LiWP2O7 [P21]; ML-r²SCAN+U and HSE06; electronic dielectric constant 2.81